Learned estimates of DFT results:

BaMo2(SO4)3 [R-3c, No. 167]
functional: ML-r2SCAN+U
magnetic energy difference ΔE = E_other − EFM (lowest-energy other order): -5 meV per magnetic atom